These calculated values have been blurred a little, so none is exact.

With the approximate r²SCAN functional, the impurity segregation energy (interface minus bulk Al0.5Ga0.5As) for Be substituting for Al or Ga at the Al0.5Ga0.5As/GaAs(001) interface (incorporated dose: 1.56x10^14 at/cm2) works out to -0.14 eV.
Approximate r²SCAN puts the segregation energy relative to bulk silicon for Cu_i at the Ge/Si(110) heterointerface (incorporated dose: 1.59x10^14 at/cm2) (remark: another sort of site lies lower) at about 0.1 eV.
For Cl_i at the Ge/Si(001) heterointerface (incorporated dose: 1.69x10^14 at/cm2) (remark: another sort of site lies lower), the segregation energy relative to bulk silicon expected from approximate r²SCAN is about -0.1 eV.
For In in place of Al or Ga at the interface of Al0.5Ga0.5As on GaAs(001) (1.56×10¹⁴ per cm²), the approximate HSE06 change in the band offsets of Al0.5Ga0.5As relative to GaAs is about 0.0 eV.
The approximate r²SCAN+rVV10 data give the work of separation for Pbcn Mo2C(111) on I-42d SiO2(001) (remark: this method failed a lab check: work of separation) as 1.1 J m⁻².
Our approximate r²SCAN estimate of the binding energy of the solute-vacancy pair (positive when bound) for Sn migration by the vacancy mechanism in Mo (Im-3m, bcc, on Mo's site, paired with a vacancy of Mo) is 0.68 eV.
The approximate LDA (Quantum ESPRESSO, on a learned potential's structure) prediction for the segregation energy normalised per defect of a Σ13(510) grain boundary in Rh with B in hole 3 and B for its tight atom is about -1.6 eV.
For the conduction band offset ΔE_c (positive if lower in the bottom layer) of a vertical SnSe2/CdI2 heterostructure of monolayers, approximate r²SCAN+rVV10 with HSE06 band edges yields -1.6 eV.
Entry for Al on Ti's site next to Y on Ti's site in anatase TiO2 (I41/amd): approximate HSE06 metastable (1−/2−) thermodynamic transition level above the valence band edge = about 0.34 eV.
Applied to vacancy-mediated Mg diffusion on the Y sublattice in Y2O3 (#206, bixbyite, -4 charge state) (remark: The guest and the vacancy have formal charges of one sign, so they may repel, and be kept together only by the definition), approximate r²SCAN gives the 3D migration energy barrier E_m as 2.63 eV.
Within the approximate r²SCAN approximation, the energy at the Ga site in bulk GaSb relative to the main interface site for Mg in place of Ga at the interface of InAs on GaSb(001) (1.33×10¹⁴ per cm²) takes the value about 0.08 eV.
With approximate r²SCAN, the metastable (1+/0) thermodynamic transition level above the valence band edge for a Zr–Hf defect pair (Zr_La–Hf_La) in hexagonal La2O3 (#164) is 3.20 eV.
We report the approximate HSE06 with spin–orbit coupling ΔSBH for electrons for Si-site S at the junction of amorphous Ti0.50(Si,Ge)0.50 with Si0.5Ge0.5 (sample no. 13, layer 4, site no. 2, local environment: 2 Ge, 2 Si) as about -0.9 eV.
